These calculated values have been blurred a little, so none is exact

polar orthorhombic HfO2 (space group Pca21), Mg_Hf-Ti_Hf pair
functional: approximate HSE06
remark: the host may rearrange around Mg_Hf–Ti_Hf(0); the host may rearrange around Mg_Hf(0)
binding energy (positive if they attract) (Mg_Hf(0) + Ti_Hf(0) → Mg_Hf–Ti_Hf(0)): 1.07 eV

theta-Al2O3 (space group C2/m), nearest-neighbour configuration of the H interstitial and one H atom in an interstitial position
functional: approximate HSE06
reaction energy gain for H_i(-1) + H_i(+1) → H_i–H_i(0): 1.78 eV

3C-SiC, Zn interstitial in the +2 charge state
functional: approximate r2SCAN
hopping barrier for long-range diffusion (in all three dimensions): 1.99 eV